# ML estimates for known or invented materials (not calculations)

* ZrPtCu₄ (F-43m): ML-r2SCAN+rVV10 estimated band gap 0.00 eV
* HfS₂ (P-3m1), hafnium-site rhodium (Rh(Hf)): ML-r2SCAN+rVV10 with HSE06 band edges (remark: further charges may be stable) transition level above valence band (0/-1) 0.54 eV
* HfZnGa (P4/nmm): ML-r2SCAN meta-GGA estimated band gap 0.00 eV
* amorphous Ga₀.₁₃As₀.₃₉Se₀.₄₈: ML-r2SCAN+rVV10 (remark: a learned potential made the glass) Young's modulus 22.2 GPa
* Mn₃Cr₂Ge₃O₁₂ garnet: ML-r2SCAN+U hole mass 5.2 m_e
* Cd₃Sc₂O₆ (R-3c): ML-HSE06 hybrid DFT energy of formation -2.19 eV/atom
* Sr₄Cr₃WN₈O₄ (P1): ML-HSEsol energy of formation -1.37 eV/atom
* Tb₆CoS₅ (C2/m), (131) slab: ML-r2SCAN meta-GGA work function 2.80 eV